Estimates, from a fitted model

Each compound, then its ML-estimated atomic volume [Å³]
Zn<sub>4</sub>Tl<sub>2</sub>Cu<sub>2</sub>HgO<sub>10</sub> = 13.00
Sr<sub>7</sub>SbI<sub>6</sub>BrO<sub>5</sub> = 28.9
C<sub>11</sub>Cl<sub>2</sub>CuH<sub>8</sub>N = 11.62
BaCIBrO = 28.2
Ag2FeSiS4 = 20.5
CdHgC<sub>5</sub>N<sub>8</sub> = 15.83
Mg<sub>2</sub>In<sub>4</sub>Pt<sub>5</sub> (#55) = 17.59
Cd2P2H10SiCl2O11 = 11.19